Estimated by a model fitted to DFT

ML-estimated r²SCAN+rVV10 predicts that D0a TaNi$_3$(010)/monoclinic MoO$_2$(10$\bar{1}$) has an interfacial work of separation of 2.77 J/m^2.